Learned estimates of DFT results for possibly hypothetical materials (not first-principles results):

## 1L-ZrS2/TiSe2 interface
ML-r2SCAN+rVV10 results
unrelaxed W_sep: 0.26 J m⁻²